Machine-learning estimates (not calculations):

Compound & Space group & Theory & Result \\
\hline
cubic WMn$_{3}$C & Pm$\bar{3}$m & ML-r²SCAN & modulus of elasticity in shear 152 GPa \\
rhombohedral SmInGe$_{2}$ & R$\bar{3}$m & ML-r²SCAN & formation energy from the elements -0.47 eV per atom \\